# Surrogate-model predictions for real and hypothetical materials (not first-principles results)

With ML-r²SCAN shifted to the HSE06 gap, we obtain for Cs4Nb2H7Zr4O18 (P21/c) a direct optical absorption onset E_onset at 1 μm⁻¹ of 4.6 eV.
Calculations on C14H17N3O4Re (P-1) with ML-r²SCAN+rVV10 shifted to the HSE06 gap yield a direct optical absorption onset E_onset at 1 μm⁻¹ of 3.7 eV.
Calculations on KTmGeO4 (Pnma) with ML-r²SCAN shifted to the HSE06 gap yield a direct optical absorption onset E_onset at 1 μm⁻¹ of 5.9 eV.
Calculations on Cu3TcAg6I6Cl8 (Cm) with ML-r²SCAN shifted to the HSE06 gap yield a direct optical absorption onset E_onset at 1 μm⁻¹ of 1.2 eV.
Calculations on CaAgSI (R-3m) with ML-r²SCAN+rVV10 shifted to the HSE06 gap yield a direct optical absorption onset E_onset at 1 μm⁻¹ of 3.0 eV.
With ML-r²SCAN+rVV10 shifted to the HSE06 gap, we obtain for CsTlBeCl4 (P21/m) a direct optical absorption onset E_onset at 1 μm⁻¹ of 5.7 eV.
Calculations on LiSr4Mo3O12 (Im-3m) with ML-r²SCAN+U shifted to the HSE06 gap yield a direct optical absorption onset E_onset at 1 μm⁻¹ of 1.6 eV.
Calculations on Li4SnO4 (P21/c) with ML-r²SCAN shifted to the HSE06 gap yield a direct optical absorption onset E_onset at 1 μm⁻¹ of 4.6 eV.
Calculations on C6H16Br6N4O4W (P-1) with ML-r²SCAN+rVV10 shifted to the HSE06 gap yield a direct optical absorption onset E_onset at 1 μm⁻¹ of 2.4 eV.
With ML-r²SCAN shifted to the HSE06 gap, we obtain for SrAgScSe3 (C2/m) a direct optical absorption onset E_onset at 1 μm⁻¹ of 1.9 eV.
Calculations on Cs2IF (P4/nmm) with ML-r²SCAN shifted to the HSE06 gap + spin-orbit coupling yield a direct optical absorption onset E_onset at 1 μm⁻¹ of 5.0 eV.
Calculations on Si5C2F12 (P-43m) with ML-r²SCAN shifted to the HSE06 gap yield a direct optical absorption onset E_onset at 1 μm⁻¹ of 7.8 eV.
With ML-r²SCAN+rVV10 shifted to the HSE06 gap, we obtain for LiLaHfCl6 (P-31c) a direct optical absorption onset E_onset at 1 μm⁻¹ of 1.8 eV.
Calculations on Cu3VSe2Te2 (C2) with ML-r²SCAN shifted to the HSE06 gap yield a direct optical absorption onset E_onset at 1 μm⁻¹ of 1.6 eV.
Calculations on K2ThGaCl6 (R-3) with ML-r²SCAN+rVV10 shifted to the HSE06 gap yield a direct optical absorption onset E_onset at 1 μm⁻¹ of 3.6 eV.
Calculations on Sb2SO6 (P21212) with ML-r²SCAN+rVV10 shifted to the HSE06 gap yield a direct optical absorption onset E_onset at 1 μm⁻¹ of 5.5 eV.
Calculations on Sr9Ca6In4Bi4O15 (Pbam) with ML-r²SCAN shifted to the HSE06 gap yield a direct optical absorption onset E_onset at 1 μm⁻¹ of 1.6 eV.
Calculations on RbPaH2Br8 (P-1) with ML-r²SCAN+rVV10 shifted to the HSE06 gap yield a direct optical absorption onset E_onset at 1 μm⁻¹ of 3.6 eV.
Calculations on Bi10Sb2TeS12O5 (Imm2) with ML-r²SCAN+rVV10 shifted to the HSE06 gap yield a direct optical absorption onset E_onset at 1 μm⁻¹ of 1.4 eV.
Calculations on RbAs (P21/c) with ML-r²SCAN+rVV10 shifted to the HSE06 gap yield a direct optical absorption onset E_onset at 1 μm⁻¹ of 1.4 eV.
With ML-r²SCAN shifted to the HSE06 gap, we obtain for Sr3Li4Si2As3N3 (Pmn21) a direct optical absorption onset E_onset at 1 μm⁻¹ of 2.2 eV.
Calculations on Zr3W(PO4)6 (R3) with ML-r²SCAN shifted to the HSE06 gap yield a direct optical absorption onset E_onset at 1 μm⁻¹ of 4.2 eV.
With ML-r²SCAN shifted to the HSE06 gap, we obtain for lithium trititanate (Pmmm) a direct optical absorption onset E_onset at 1 μm⁻¹ of 4.6 eV.
Calculations on BaSrMgP2 (I4mm) with ML-r²SCAN shifted to the HSE06 gap yield a direct optical absorption onset E_onset at 1 μm⁻¹ of 1.7 eV.